Please note that all values here are machine-learned estimates of the indicated method's results, not actual calculations or measurements. Some random noise has been added.

For a pair of adjacent defects in quartz-type GeO2 comprising Ag occupying one Ge site and one Bi atom in place of a host O atom (remark: all defects neutral), we find the estimated HSE06 binding energy to be about 5.4 eV.
With the estimated HSE06 functional, the binding energy (separated minus paired, all defects neutral) for Mn at a site normally held by Si directly beside a single vanadium interstitial in silicon works out to 2.81 eV.
Our estimated HSE06 estimate of the defect-pair binding energy (all species neutral, positive for attraction) for H substituting for Mo with an adsorbed Cu atom as its nearest neighbour in monolayer MoTe2 is 2.9 eV.
Next is a vacancy left by a missing Zn atom next to Re on the Zn sublattice in wurtzite ZnO, where estimated HSE06 puts the binding energy (drop in energy from two distant neutral defects to one neutral pair) at about 3.45 eV.
Applied to a single C interstitial and Sb at a site normally held by As side by side in InGaAs2, estimated HSE06 gives the complex binding energy (sum of the two neutral formation energies minus that of the neutral pair) as about 0.7 eV.
Within the estimated HSE06 approximation, the defect-pair binding energy (all species neutral, positive for attraction) for ZrO2 (P21/c) with the Mo_i defect sitting right next to the Au_i defect takes the value 2.0 eV.
Within estimated HSE06, the pairwise binding energy for Ge with a single B atom replacing Ge sitting right next to the Li_i defect (remark: all defects neutral) comes to about 1.0 eV.
For a substitutional Ti atom in the first coordination shell of a substitutional Al atom in Si, we find the estimated HSE06 defect-pair binding energy (all species neutral, positive for attraction) to be -0.1 eV.
In the estimated r2SCAN description of the Ru_i defect placed at the Gd3Si5-on-Ge(110) interface (remark: an idealized interface), the bulk-to-interface segregation energy is -5.0 eV.
With the estimated r2SCAN functional, the interfacial segregation energy (energy at the preferred interface site, taking the semiconductor interior as zero) for a single W interstitial at the interface that Si(111) forms with PdH (remark: an idealized interface) works out to -2.17 eV.
Here the attachment energy (one extra neutral interstitial joining a neutral cluster, positive if bound) for an extra Fe atom between lattice sites trapped by a vacancy with one Zn on neighbouring lattice sites in silicon is given by estimated HSE06 as about 2.8 eV.
For the interface between Pd(111) and BaO-ended BaSnO3(001) (cubic perovskite structure) containing S impurities at 2.9e14 cm⁻² (remark: this method failed a lab check: a work of adhesion's change between two substrates), the relaxed separation work at the estimated r2SCAN+rVV10 level of theory is about 0.94 J/m2.
Next is SiGe, ordered as zinc blende (the real alloy is random) with Ru at a site normally held by Si sitting right next to Cd on the Ge sublattice, where estimated HSE06 puts the neutral-pair binding energy at about 0.5 eV.
The estimated HSE06 data give the total binding energy (energy released on assembling the neutral cluster from isolated neutral defects) for a single B2Be2V defect in Ge (Fd-3m) as about 1.61 eV.
The segregation energy per dopant atom obtained with estimated r2SCAN for Sc at an interstitial site sitting between the Cd film and the Si(110) surface (remark: an idealized interface) is about -2.2 eV.
Note on Si-ended X1 oxyorthosilicate-type La2SiO5(010) coated with Ru(0001), with C at 1/3 monolayer coverage at the boundary (remark: not checked against measurements): relaxed film-substrate work of separation with estimated r2SCAN is 0.5 J/m2.
Our estimated HSE06 estimate of the neutral binding energy (referenced to the two isolated neutral defects, positive if pairing is favoured) for one Cl atom in place of a host O atom with the S interstitial as its nearest neighbour in La2O3 is about 2.5 eV.
The table lists the estimated HSE06 incremental interstitial binding energy for the complex formed when one Hf atom in an interstitial position joins a vacancy whose nearest neighbours include four P in Si (remark: all defects neutral) as 2.61 eV.
